Machine-learning estimates, not calculations

ML-estimated HSE06 run on hexagonal silicon carbide (space group P63mc), Ti–vacancy pair moving on the C sublattice, 4H, q=-2 finished: migration barrier = 4.43 eV